Machine-learning estimates, not calculations

With ML-r²SCAN+rVV10, we obtain for the Ni(001)/N-terminated Ti3AlN(001) (antiperovskite structure) interface (remark: this method has passed no lab check, and failed one on pairs that react) a reversible work per unit area to separate the interface into two free surfaces of 4 J m⁻².